1. tetragonal AgGaSe2 (silver selenogallate) (space group I-42d): ML-r2SCAN electron density of states mass 0.09 m_e